Within ML-r²SCAN, In$_6$Ni$_6$Ca (Immm) is found to have a sunlight absorbed by an opaque piece of 39.2 %.